1. La2Rh3C2 (C2/m), neutral C vacancy, C-rich: ML-r2SCAN defect formation energy 0.85 eV
2. NaLiBa4BiAsTe2 (Pmmn), neutral V_Te defect, Te-rich limit: ML-r²SCAN+rVV10 defect formation energy 4.59 eV
3. Nb3Pb deposited on a-ZrO2: ML-r2SCAN (remark: a learned potential made the glass; this method failed a lab check) effective workfunction Φ_eff 4.09 eV
4. NiAl (110) on andalusite-structured Al2SiO5 (001): ML-r²SCAN+rVV10 with HSE06 band edges φBn 3.39 eV
5. Ca4Al2Si2O11 (C2), Cl on O's site, in the growth that favours it most: ML-r²SCAN with HSE06 band edges (remark: further charges may be stable) defect formation energy E^f for a mid-gap Fermi level 2.38 eV
6. Na10O3Br4 (I4/mmm): ML-r2SCAN me* 0.36 m_0
7. Fm-3m RbCl (100) grown on C2/m MnPS3 (001): ML-r²SCAN+rVV10 with HSE06 band edges ΔEv (film relative to the substrate) -0.36 eV
8. Nb3Ga2/c-BN (110) Schottky junction: ML-r²SCAN with HSE06 band edges (remark: this method failed a lab check) φBn 2.99 eV